In (101)/SnO2 (100) (rutile structure) interface by ML-r2SCAN+rVV10 (remark: this method failed a lab check) -> contact angle 22 degrees
Au (111)/Ta2O5 (110) (B-type pentoxide structure) interface by ML-r2SCAN+rVV10 (remark: this method failed a lab check) -> contact angle 114 degrees